compound; symmetry; system; theory; remark; result
scandium indium telluride (ScInTe₃); Cmc2₁; Te_In center; ML-r2SCAN+rVV10 with HSE06 band edges; further charges may be stable; ε(0/-) − Ev 0.57 eV
zirconium nitride (Zr₃₁N₃₂); Pm3̄m; -; ML-r²SCAN; -; predicted E_gap 0.00 eV
orthorhombic Cu₂SnTe₃ (010)/orthorhombic Bi₂GeO₅ (100) interface; -; -; ML-r2SCAN+rVV10; this method failed a lab check; ideal work of separation (W_sep) 0.49 J/m^2
SiO₂-Al₂O₃-TiO₂-MgO glass (20.1 mol% TiO₂, 11.7 mol% Al₂O₃ and 7.8 mol% MgO, balance SiO₂); -; -; an ML model of a learned potential; -; ρ 2.54 g cm⁻³
copper containing dissolved indium at 850 kelvin; -; -; ML-r²SCAN; -; free energy of solute segregation to grain boundaries -0.54 eV
HgTcO4; P21/c; -; ML-r²SCAN; -; conduction-band effective mass 3.0 mₑ
amorphous Al65As35 oxynitride with 27% N; -; -; ML-r²SCAN; a learned potential made the glass; energy of formation per atom -2.23 eV per atom
1L PbI₂ on a VTe₂ electrode; -; -; ML-r2SCAN+rVV10 with HSE06 band edges; this method failed a lab check; Schottky barrier Φn 0.61 eV
neodymium tin iodide (Nd₂SnI₂); P3̄m1; -; ML-r2SCAN+rVV10; -; mean κ_lat at 300 K with no phonon–isotope scattering (r2SCAN phonon BTE) 3.9 W/m-K
Ba1 N2 Si1; Cmce; C_N center; ML-HSE; further charges may be stable; ε(+/0) − Ev 0.48 eV
thallium aluminum sulfide (TlAlS₂); C2/c; -; ML-r2SCAN+rVV10; -; predicted E_gap 2.14 eV
zirconium germanide (Zr₃Ge); Pm3̄m; (110) face; ML-r2SCAN+rVV10; -; work function φ 3.54 eV